## PrRu2Ge2 (praseodymium ruthenium germanide) (No. 139)
ML-DFT (r2SCAN) results
transverse sound speed: 2.8 km/s

## Ta3Se2 (Aem2)
ML-r2SCAN+rVV10 results
transverse sound speed: 2.3 km/s

## GdCr3(AcO3)4 (No. 155)
ML-r2SCAN+U results
transverse sound speed: 3.1 km/s

## ZnCuFe4O8 (R3m)
ML-r2SCAN+U results
transverse sound speed: 3.5 km/s

## La5AsIn4 (P4/mmm)
ML-DFT (r2SCAN) results
transverse sound speed: 1.8 km/s

## La-Pd-Al compound La2PdAl (No. 11)
ML-DFT (r2SCAN) results
transverse sound speed: 1.5 km/s

## Cs3B6H12S4Cl (No. 186)
ML-DFT (r2SCAN) results
transverse sound speed: 1.8 km/s

## Hf-Pd-In compound Hf2Pd3In (No. 166)
ML-DFT (r2SCAN) results
transverse sound speed: 2.0 km/s